- Ag2CdSnSe2S2 (P1), Cd vacancy: ML-HSE06 (remark: further charges may be stable) transition level above valence band (0/-1) 0.3 eV